Properties predicted by machine learning for real and hypothetical materials (not simulated directly):

Q: What does ML-HSE06 give for CaMg$_{7}$Sc$_{14}$Ga$_{2}$O$_{32}$ (C2/c, No. 15)?
A: The estimated energy band gap is 5.78 eV.

Task: estimate the ML-r²SCAN+rVV10 result for amorphous Si65Ca29Mg6 oxide (remark: a learned potential made the glass).
Answer: per-atom formation energy -3.11 eV/atom

Task: estimate the ML-r²SCAN+rVV10 result for P63/mmc Cd(10-10) on P-3m1 PtSe2(0001) (remark: this method failed a lab check).
Answer: interface separation energy 0.63 J/m2

Q: What does ML-r²SCAN+rVV10 and HSE06 give for Mg$_{4}$Sn$_{2}$GeSe$_{11}$ (Imm2, No. 44)?
A: The low-frequency dielectric constant is 11.3.

Task: estimate the ML-HSE06 result for YUSe$_{4}$ (C2/m, No. 12).
Answer: estimated energy band gap 1.72 eV

Task: estimate the ML-r²SCAN+D3 result for Si$_{22}$As$_{24}$Te$_{37}$S$_{17}$ glass (remark: a learned potential made the glass).
Answer: estimated electronic band gap ignoring tail states 1.45 eV

Q: What does ML-r²SCAN+rVV10 give for ZrMoRu4 (P6/mmm)?
A: The G-modulus is 109 GPa.

Q: What does ML-r²SCAN+rVV10 give for amorphous Zn52Si37W11 oxide (remark: a learned potential made the glass)?
A: The per-atom formation energy is -2.28 eV/atom.

Q: What does ML-r²SCAN+rVV10 give for (BaO)$_{0.87}$(GeO$_{2}$)$_{0.13}$ glass (remark: a learned potential made the glass)?
A: The Young's modulus is 39.2 GPa.

Task: estimate the ML-r2SCAN result for the (100) face of LiI (Fm$\bar{3}$m, No. 225).
Answer: ionization potential (IP) 6.36 eV

Task: estimate the ML-r²SCAN+rVV10 with HSE06 band edges result for potassium bromide (100) with a platinum diselenide (0001) overlayer (remark: this method failed a lab check).
Answer: barrier height Φ$_{Bn}$ 3.61 eV

Q: What does ML-r²SCAN+rVV10 with HSE06 band edges give for Pm-3m KMgF3(110) on I41/amd HfSiO4(110)?
A: The VBO (KMgF$_{3}$ relative to HfSiO$_{4}$) is -2.32 eV.

Q: What does ML-r²SCAN+rVV10 give for Tl$_{2}$Nb$_{3}$Cl$_{9}$ (C2/m, No. 12)?
A: The bulk modulus B is 21.4 GPa.

Q: What does ML-r²SCAN+rVV10 with HSE06 band edges give for SrMg$_{2}$N$_{2}$ (10$\bar{1}$1) with a silver (111) overlayer (remark: this method failed a lab check)?
A: The barrier height Φ$_{Bn}$ is 2.02 eV.

Q: What does ML-r²SCAN+rVV10 give for Cu2(OH)3Cl (P21/m) (at 300 K)?
A: The lattice contribution to thermal conductivity in the isotopically pure limit is 4.9 W/m·K.

Task: estimate the ML model of the study of adsorption in HSE06+D4 (starting from r²SCAN's structures) result for the (111) face of L12 CoPd$_{3}$.
Answer: adsorption energy of hydrogen from HSE06 with the D4 dispersion correction -0.65 eV